Learned estimates of DFT results for materials that may not exist.

| compound | theory | remark | work of separation W<sub>sep</sub> [J m-2] |
|---|---|---|---|
| La-terminated X1 oxyorthosilicate-type La<sub>2</sub>SiO<sub>5</sub> (010)/Sn (100) interface | ML-r2SCAN+rVV10 | this method failed a lab check | 0.60 |
| anti-CdI2-type Ta<sub>2</sub>C (01−12)/Pt<sub>3</sub>Sn (111) interface | ML-r2SCAN+rVV10 | this method failed a lab check | 4.07 |
| rhenium diboride-type ReB<sub>2</sub> (11−20)/CuPd (110) interface | ML-r2SCAN+rVV10 | this method failed a lab check | 4.37 |
| orthorhombic perovskite-type LaInO<sub>3</sub> (001)/NiAl (110) interface | ML-r2SCAN+rVV10 | this method failed a lab check | 1.85 |
| monoclinic tungsten trioxide-type WO<sub>3</sub> (001)/Mo (110) interface | ML-r2SCAN+rVV10 | this method failed a lab check | 1.89 |
| antifluorite-type Na<sub>2</sub>O (110)/Ni (001) interface | ML-r2SCAN+rVV10 | this method failed a lab check | 1.49 |
| Sc(0001) on C-ended WC(0001) (tungsten carbide structure) | ML-r2SCAN+rVV10 | this method failed a lab check | 6.26 |
| Cr(110) on Al-ended AlB2(0001) (aluminium diboride structure) | ML-r2SCAN+rVV10 | this method failed a lab check | 3.85 |
| GeO<sub>2</sub> (0001) (quartz type)/AgMg (110) interface | ML-r2SCAN+rVV10 | this method failed a lab check | 0.72 |
| berlinite-type AlPO<sub>4</sub> (10−12)/Y (0001) interface | ML-r2SCAN+rVV10 | this method failed a lab check | 1.79 |
| W(110) on TaN(10−10) (tungsten carbide structure) | ML-r2SCAN+rVV10 | this method failed a lab check | 3.68 |
| Si-terminated 312 MAX-type Ti<sub>3</sub>SiC<sub>2</sub> (0001)/Cr (110) interface | ML-r2SCAN+rVV10 | this method failed a lab check | 4.18 |
| Pt(001) on Ti-ended Ti2GaC(0001) (211 MAX structure) | ML-r2SCAN+rVV10 | this method failed a lab check | 6.39 |
| ruthenium diboride-type RuB<sub>2</sub> (110)/RuAl (110) interface | ML-r2SCAN+rVV10 | this method failed a lab check | 4.33 |
| Sn(100) on YB2(10−11) (aluminium diboride structure) | ML-r2SCAN+rVV10 | this method failed a lab check | 1.85 |
| CrB-type VB (111)/AgMg (110) interface | ML-r2SCAN+rVV10 | this method failed a lab check | 2.59 |
| W(110) on WSi2(001) (molybdenum disilicide structure) | ML-r2SCAN+rVV10 | this method failed a lab check | 4.87 |
| rock salt-type NaF (001)/Li (110) interface | ML-r2SCAN+rVV10 | this method failed a lab check | 0.31 |
| calcite-type MgCO<sub>3</sub> (10−14)/TiN (001) interface | ML-r2SCAN+rVV10 | this method failed a lab check | 0.52 |
| Al3Sc(111) on Al2O3(100) (β-gallia structure) | ML-r2SCAN+rVV10 | this method failed a lab check | 0.42 |
| Au(111) on Sc2O3(110) (bixbyite structure) | ML-r2SCAN+rVV10 | this method failed a lab check | 0.87 |
| MnP-type NiSi (210)/Pt (111) interface | ML-r2SCAN+rVV10 | this method failed a lab check | 4.07 |
| Zn(0001) on CaF2(111) (fluorite structure) | ML-r2SCAN+rVV10 | this method failed a lab check | 0.33 |
| bixbyite-type Y<sub>2</sub>O<sub>3</sub> (110)/Sn (100) interface | ML-r2SCAN+rVV10 | this method failed a lab check | 0.84 |
| fluorite-type CaF<sub>2</sub> (110)/Ga (010) interface | ML-r2SCAN+rVV10 | this method failed a lab check | 0.37 |
| Mo-terminated tungsten carbide-type MoC (0001)/Ni (111) interface | ML-r2SCAN+rVV10 | this method failed a lab check | 5.02 |
| TiO<sub>2</sub> (110) (rutile type)/K (110) interface | ML-r2SCAN+rVV10 | this method failed a lab check | 1.50 |
| Al-terminated 211 MAX-type V<sub>2</sub>AlC (0001)/NiAl (110) interface | ML-r2SCAN+rVV10 | this method failed a lab check | 3.08 |
| Ni(001) on Ti-ended Ti2SnC(0001) (211 MAX structure) | ML-r2SCAN+rVV10 | this method failed a lab check | 5.44 |
| antifluorite-type Na<sub>2</sub>O (111)/K (110) interface | ML-r2SCAN+rVV10 | this method failed a lab check | 0.19 |
| Mo-terminated A15-type Mo<sub>3</sub>Si (001)/CoAl (110) interface | ML-r2SCAN+rVV10 | this method failed a lab check | 3.69 |
| CuAl2-type Mo<sub>2</sub>B (101)/Ru (0001) interface | ML-r2SCAN+rVV10 | this method failed a lab check | 5.21 |